Read every value below as a machine-learned estimate of what the stated method would give, not as a calculation or measurement. Some random noise has been added.

For the segregation energy of an interface between ZrSi2 and Ge(111) containing C substituting for Ge (remark: an idealized interface), ML-r2SCAN yields -0.9 eV.
Going by ML-r2SCAN, the work of separation (relaxed, with the impurity staying on whichever surface gives the lower energy) for an overlayer of Sn(100) on HfSi(210) (FeB structure) with 11.3 atoms/nm² of F at the buried interface (remark: not checked against measurements) should be 0.3 J/m2.
Note on the Li interstitial at the interface between Zr2Cu and Si(001) (remark: an idealized interface): segregation energy (dopant energy at the best interface site minus that inside the semiconductor) with ML-r2SCAN is -0.2 eV.
Within ML-HSE06, the trapping energy (energy released when the neutral cluster binds one more neutral interstitial) for the complex formed when an extra B atom between lattice sites joins the Ga3V cluster in Si comes to 4.76 eV.
For the segregation energy (final minus initial energy as the dopant leaves the semiconductor interior for the best interface site) for one Cl atom in an interstitial position at the Si(001) face beneath a layer of alpha-FeSi2 (remark: an idealized interface), the ML-r2SCAN value is -3.0 eV.
Property: relaxed separation work (lower of the values for leaving the impurity on the film or on the substrate); system: Ag(001)/HfGeO4(001) (scheelite structure) with an amount of Mg equivalent to 0.38 ML between film and substrate (remark: this method failed a lab check: a work of adhesion's change between two substrates); ML-r2SCAN+rVV10 value: 1.2 J/m2.
The value we adopt for the ML-r2SCAN dopant segregation energy of Sn on a host lattice site where amorphous HfSiO4 meets Si(001) (remark: an idealized interface; a learned potential made the glass) is -0.1 eV.
The pairing energy (isolated neutral defects minus neutral pair, positive if bound) obtained with ML-HSE06 for a single Ta interstitial immediately neighbouring Cl at a site normally held by O in bixbyite In2O3 is about -0.9 eV.
For an extra Zn atom between lattice sites at the interface of Si(001) with an overlayer of MoN (remark: an idealized interface), the segregation energy (dopant energy at the best interface site minus that inside the semiconductor) at the ML-r2SCAN level of theory is -1.6 eV.
The ML-HSE06 prediction for the neutral-interstitial binding energy of the defect in germanium made by adding the Cr_i defect to a vacancy decorated with one Ga on adjacent substitutional sites is about 3.0 eV.
Modelling Bi on a host lattice site at the boundary between Ge(111) and a film of Li (remark: an idealized interface) with ML-r2SCAN, one finds that the segregation energy per atom (most stable interface position minus a position inside the semiconductor) is -1.6 eV.
Using ML-HSE06, we find that the neutral-pair binding energy for interstitial Zr adjacent to Ca occupying one Si site in silicon is 2.5 eV.
For one Ag atom in an interstitial position attached to a single Be2V defect in Ge, the capture energy (drop in energy on adding one neutral interstitial to the neutral cluster) at the ML-HSE06 level of theory is 3.1 eV.
In the case of the nearest-neighbour pair of a single vanadium atom replacing Te and an added Cu atom on top of the layer in monolayer MoTe2, the defect binding energy (pair and separate parts all uncharged, positive means bound) from ML-HSE06 is 2.0 eV.
